Estimates, from a fitted model

# ML-estimated fundamental band gap [electron-volts]; ML-estimated melting temperature [K]; ML-estimated heat of formation [eV/atom]; ML-estimated incompressibility [gigapascals]; ML-estimated total thermal conductivity [W m⁻¹ K⁻¹]
Ga₀.₀₂₀₁Sb₀.₆₄₉₉Te₂: 0.50 690 -0.09 28.4 2.30
GaH₃I₂O₈: 4.11 662 -0.9 34.1 0.98
CsSrCO3F (P-6m2): 6.36 1352 -2.6 47.8 1.26
Na₂SnAs₂S₆: 1.90 749 -0.62 24.2 1.01
CaNb₀.₉₉Cr₀.₀₁NO₂: 2.02 1870 -2.5 149 3.43
AgSn₀.₅₉Sb₀.₄₁Se₂: 0.81 898 -0.28 46.3 0.361
Cd₀.₅Zn₁.₅GeS₄: 3.01 1241 -0.76 49.6 1.92
lead nickel oxide (PbNiO₂): 1.97 1479 -1.1 65 3.97
Na2CsP: 1.03 864 -0.43 20.6 1.02
K₀.₂₅Tl₀.₇₅IO₃: 3.57 692 -0.69 25.4 0.60
silver potassium sodium selenide (AgK₀.₆Na₀.₄Se₄): 1.71 690 -0.39 22.5 0.54
NaAu(ClO₃)₄: 3.16 411 -0.25 17.0 1.48
silver copper gold sulfide (Ag₀.₀₅Cu₀.₉₅Au₃S₂): 1.83 995 -0.08 60 1.08
Gd₂SSe₂: 2.03 1821 -2.2 69 1.48
Cd₆S₅I₂: 2.31 1177 -0.72 38.7 1.00
scandium zirconium oxide (Sc₀.₁Zr₀.₉O₁.₉₈₅): 5.32 2403 -3.8 185 3.42
Li₀.₅Zn₀.₅Sn₁.₉₁In₀.₀₉N₃: 1.84 1522 -0.18 130 11.2
potassium rubidium yttrium telluride (K₂Rb₃Y₃Te₇): 1.91 1339 -1.5 22.0 0.97
Pr₂SiSe₅: 1.84 1532 -1.6 57 0.95
sodium mercury sulfide (Na₆HgS₄): 2.65 1149 -1.1 30.6 1.69
VSnIr: 0.85 1807 -0.41 158 10.0
NaGe₃SbS₈: 2.47 825 -0.53 22.8 0.91
GdBiSeSO: 0.58 1416 -1.8 67 1.31
TeS₀.₀₈O₂.₉₂: 3.05 965 -1.1 56 4.66
ZnP4: 1.12 1089 -0.23 71 4.83
Na₃MoO₄H: 3.46 956 -1.9 40.4 2.40
Hg₃AsSe₄Cl: 2.15 770 -0.32 29.4 0.369
Cs₃Sb₂F₉: 5.22 715 -2.7 14.9 0.69
MnCdGa4S8: 3.10 1343 -0.9 49.4 1.75
NaSn₂Ga₂S₆Ag: 2.16 962 -0.70 33.7 0.59
Fe₁.₇B₀.₃O₃: 2.37 1582 -1.8 188 6.5
Sr₂As₂S₅: 2.25 1037 -1.2 32.8 1.05